Estimates, from a fitted model

# ML-estimated band gap [eV]; ML-estimated formation enthalpy [eV per atom]; ML-estimated highest optical phonon frequency [cm⁻¹]; ML-estimated zero-frequency dielectric constant
K2MoTe4Pd2 = 0.80, -0.57, 280, 13.1
LaScSe3 [Pnma, no. 62] = 1.39, -2.1, 260, 22.8
Al0.92In0.08As = 2.23, -0.56, 380, 10.5
CsFe(SeO3)2 [Pnma] = 2.67, -1.4, 870, 10.4
Ca0.995La0.005O = 6.90, -3.3, 310, 11.9
Ga6P = 0.94, -0.13, 330, 22.9
K4Te(PbI4)3 = 1.65, -0.9, 160, 16.1
KBaScS3 = 3.03, -2.2, 330, 13.5
Sb0.92W0.08Cl3 = 2.84, -0.9, 360, 13.2
Na2GeSe3 [Imm2, no. 44] = 2.41, -0.9, 300, 9.7
In0.2C0.8N = 4.37, 0.45, 2600, 5.7
Na0.25K0.75YbSe2 [R-3m, no. 166] = 1.90, -1.8, 190, 11.6
Sn0.96Ge0.04PbS3 = 1.13, -0.54, 340, 28.6
Ag2.11Cu0.89PS4 = 2.42, -0.32, 520, 9.0
NaZn0.5Mg3.5V3O12 = 3.25, -2.7, 920, 8.7
SrGaH5 = 4.20, -0.27, 1900, 9.6
Ca2AgAsS4 = 2.37, -1.2, 370, 15.0
Be1.7Cu0.3SiO4 = 4.23, -2.9, 1200, 6.0
Pt(BrO3)2 = 2.36, -0.16, 840, 6.1
Cs2Sn0.95In0.02I5.98 = 1.26, -1.1, 170, 8.1
LaMnSbSe = 0.64, -1.3, 210, 20.0
InAs0.01P0.99 = 1.36, -0.36, 320, 12.6
K4Mg3Er3In3S14 = 3.07, -1.6, 360, 10.9
Rb3Fe7O12 [P-1, no. 2] = 1.85, -1.8, 770, 12.4
CaNi3Ti4O12 [Im-3] = 2.21, -2.7, 770, 63
Rb5Ti6AgTe27 = 0.51, -0.65, 280, 20.3
Cd0.6Mg0.4Se = 2.63, -1.0, 300, 8.3
Ca2AlSO6 = 6.76, -2.9, 1100, 11.0
CaYCuSe3 = 2.05, -1.7, 220, 14.2
CuTi0.6Sn1.4S4 [Fd-3m, no. 227] = 0.58, -0.73, 360, 24.3
Hf0.94Mn0.06S2 = 2.02, -1.7, 340, 22.0
CsAlS2 [R-3m] = 4.57, -1.6, 520, 7.4